Estimates from a network trained on simulations (not calculations).

BaNb7O9(001) on Zr3GeO8(001) by ML-r2SCAN+rVV10 with HSE06 band edges (remark: this method failed a lab check) -> n-SBH 1.33 eV
PdCoO2(01-12) on LaCuO2(01-12) by ML-r2SCAN+rVV10 with HSE06 band edges (remark: this method failed a lab check) -> n-SBH 2.18 eV
V2AlC(0001) on AlInN2(110) [wurtzite (10-10)] by ML-r2SCAN+rVV10 with HSE06 band edges (remark: this method failed a lab check) -> n-SBH 0.17 eV
MnPt(001) on t-ZrO2(001) by ML-r2SCAN+rVV10 with HSE06 band edges (remark: this method failed a lab check) -> n-SBH 1.10 eV